* Sc3Np2LiRb3CsSe12 (C2/m), temperature: 300: ML-r²SCAN average lattice thermal conductivity κ_L at 300 K without isotope scattering (Boltzmann transport equation, r2SCAN) 0.89 W/m·K
* C8H8N2O4S2 (P-1), at 300 K: ML-r²SCAN lattice thermal conductivity κ_l in the absence of isotopic disorder 1.77 W/m·K
* Ti8SnSi15O48 (P21/m): ML-r²SCAN average lattice thermal conductivity κ_L at 300 K without isotope scattering (Boltzmann transport equation, r2SCAN) 6.3 W/m·K
* Zn3LaCsSe3S2 (P-1): ML-r²SCAN average lattice thermal conductivity κ_L at 300 K without isotope scattering (Boltzmann transport equation, r2SCAN) 1.00 W/m·K
* In2GeS (I-42d), temp. 300 K: ML-r2SCAN+rVV10 lattice thermal conductivity κ_l in the absence of isotopic disorder 8.0 W/m·K
* PdTaO6B (P-3), temp. 300 K: ML-r²SCAN lattice thermal conductivity κ_l in the absence of isotopic disorder 16.0 W/m·K
* TiMgN2 (R-3m), temperature: 300: ML-r²SCAN average lattice thermal conductivity κ_L at 300 K without isotope scattering (Boltzmann transport equation, r2SCAN) 12.1 W/m·K
* magnesium orthotellurate (Mg3TeO6) (R-3): ML-r²SCAN average lattice thermal conductivity κ_L at 300 K without isotope scattering (Boltzmann transport equation, r2SCAN) 8.3 W/m·K
* BiYSr2O6 (P2_1/c), temp. 300 K: ML-r²SCAN lattice thermal conductivity κ_l in the absence of isotopic disorder 3.3 W/m·K
* Pb3SnO6 (R3), at 300 K: ML-r²SCAN lattice thermal conductivity κ_l in the absence of isotopic disorder 2.29 W/m·K
* AgAlMnTiS5 (Pma2), temp. 300 K: ML-r²SCAN lattice thermal conductivity κ_l in the absence of isotopic disorder 1.42 W/m·K
* RbTaO3 (P4mm), temperature: 300: ML-r²SCAN average lattice thermal conductivity κ_L at 300 K without isotope scattering (Boltzmann transport equation, r2SCAN) 8.0 W/m·K
* MgScON (R3), at 300 K: ML-r²SCAN lattice thermal conductivity κ_l in the absence of isotopic disorder 15.9 W/m·K
* FeGa2S5 (P21): ML-r²SCAN average lattice thermal conductivity κ_L at 300 K without isotope scattering (Boltzmann transport equation, r2SCAN) 8.4 W/m·K
* BaB2S4 (Cccm), at 300 K: ML-r²SCAN lattice thermal conductivity κ_l in the absence of isotopic disorder 7.6 W/m·K
* C6H6BrNO (P2_1/c), temp. 300 K: ML-r²SCAN lattice thermal conductivity κ_l in the absence of isotopic disorder 1.47 W/m·K